Approximate values: calculated results with some random noise added.

Question: For Cl migration by the interstitial mechanism in Si (Fd-3m, diamond-cubic, charge +1) (remark: The program warned of excitonic_instability at the lowest form or on the highest hop, so an electronic state may not be the lowest; At the highest saddle the closed shell isn't the lowest electronic state), what is the 3D migration barrier in approximate HSE06? Answer: 2.3 eV.
System: diffusion of the Al_B-v_B complex in BN (F-43m, zinc-blende, 3- charge state); functional: approximate HSE06; 3D migration barrier: about 3.04 eV.
This section concerns interstitial Cu diffusion in ordered In0.5Ga0.5As (P-4m2, ordered zinc-blende, 1+ charge state) (remark: The lowest form's or the saddle's largest moves, in the smaller cell and then in HSE06, add up to over 0.8 Å, so HSE06's value is less sure), whose E_mig within the (0 0 1) plane in approximate r2SCAN is 0.4 eV.
The 3D migration barrier obtained with approximate r2SCAN for interstitial O diffusion in CdTe (F-43m, zinc-blende, neutral charge state) is 1.19 eV.
Method: approximate HSE06; property: 3D migration barrier; structure: As migration by the interstitial mechanism in AlN (P63mc, wurtzite, charge -1); value: 1.83 eV.
For reference, the approximate r2SCAN migration energy along [0 0 1] for interstitial As diffusion in ordered Hf0.5Zr0.5O2 (Pc, ordered ferroelectric, 1- charge state) is 0.99 eV.
Turning to diffusion of the C_Si-v_Si complex in Si (Fd-3m, diamond-cubic, neutral charge state, unpaired electrons: 2) (remark: If the spin changes on the way, to 0 unpaired electrons, the barrier in r2SCAN could be as low as 2.46 eV; If the spin changes on the way, to 0 unpaired electrons, the barrier in HSE06 could be as low as 2.37 eV), the approximate HSE06 3D migration barrier amounts to about 2.6 eV.
In approximate HSE06, the E_mig within the (0 0 1) plane associated with interstitial Si diffusion in BN (P6_3/mmc, hexagonal, 2+ charge state) is about 0.89 eV.
For Ar migration by the interstitial mechanism in SnO (P4/nmm, tetragonal, charge 0) (remark: The lowest form's or the saddle's largest moves, in the smaller cell and then in HSE06, add up to over 0.8 Å, so HSE06's value is less sure), the E_mig within the (0 0 1) plane at the approximate HSE06 level of theory is 0.18 eV.
According to approximate r2SCAN, the E_mig within the (0 0 1) plane for interstitial Sb diffusion in BeO (P6_3mc, wurtzite, 1- charge state) equals about 1.01 eV.
